Compound, Symmetry, Theory, r2SCAN-calculated gap including spin-orbit effects [eV]
Ni2Te3O10, C2/m, ML-r2SCAN+SOC, 0.85
NiMgF4, I41/a, ML-r2SCAN+SOC, 3.99